Rough figures, taken from calculations and perturbed at random

We ran approximate HSE06 on the oxygen–hydrogen complex (O_{C}–H_{i}) in zinc-blende SiC and found that its (3+/+) thermodynamic transition level above the valence band edge is 0.53 eV.
When the strontium–strontium complex (Sr_{Hf}–Sr_{Hf}) in o-HfO2 (space group Pca21, #29) is calculated with approximate HSE06 (remark: the host may rearrange around Sr_Hf–Sr_Hf(+2)), the (2+/0) thermodynamic transition level above the valence band edge is 0.87 eV.